README: all listed values are machine-learned estimates of what the stated method would give and should not be cited as calculations or measurements. Some random noise has been added.

If you need the binding energy of the complex for neutral pair from neutral constituents (energy cost of separating the pair) for the arsenic–boron complex (As_Cd–B_i) in cubic cadmium telluride, ML-hybrid DFT (HSE06) gives about 2.4 eV.
ML-hybrid DFT (HSE06) puts the neutral-pair binding energy (positive when the pair is more stable than its separate neutral parts) for the nearest-neighbour configuration of Ge on the Mo sublattice and substitutional Br on the S site in 1L-MoS₂ at 2.41 eV.
Modelling C on N's site next to interstitial Cl in BN (F-43m) with ML-hybrid DFT (HSE06), one finds that the pair binding energy for neutral pair from neutral constituents (> 0 is attractive) is 2.0 eV.
The pairing energy for neutral defects (positive = bound) obtained with ML-hybrid DFT (HSE06) for a zinc-site vacancy paired with the nitrogen interstitial in Ga1 In1 O4 Zn1 (P2/m, long-range-ordered alloy) is 3.87 eV.
ML-hybrid DFT (HSE06) binding energy E_b (neutral pair from neutral constituents, energy cost of separating the pair) for the Bi–Li complex (Bi_{S}–Li_{i}) in tungstenite (tungsten disulfide) (No. 194): 1.1 eV.
Using ML-hybrid DFT (HSE06), we find that the neutral binding energy (referenced to the two isolated neutral defects, positive if pairing is favoured) for the F-on-Mo substitution and a single Co atom replacing Te in adjacent positions in the 1L-MoTe₂ lattice is about 3.21 eV.
ML-hybrid DFT (HSE06) predicts the pairing energy for neutral pair from neutral constituents (positive means attraction) for a vacancy of Si next to interstitial Ni in Si2N2O (Cmc21) to be about 8.68 eV.
This section concerns the (Mn$_{\mathrm{Ga}}$ + Bi$_{\mathrm{O}}$) complex in InGaZnO$_4$ (IGZO) (No. 10, an ordered alloy), whose E$_{bind}$ for neutral defects (positive means attraction) in ML-hybrid DFT (HSE06) is about 0.2 eV.
According to ML-hybrid DFT (HSE06), the association energy (neutral defects, positive means attraction) for the Sb(Se)-Crᵢ associate in 2H-tungsten diselenide equals 1.2 eV.
The ML-hybrid DFT (HSE06) functional places the binding energy E_b (positive = bound) for neutral pair from neutral constituents for Se on O's site next to interstitial vanadium in rutile TiO2 (P42/mnm) at -0.1 eV.
With exchange and correlation described by ML-hybrid DFT (HSE06), the defect-pair binding energy (all species neutral, positive for attraction) for an empty S lattice site adjacent to Ru on the W sublattice in 1L-WS₂ is 1.8 eV.
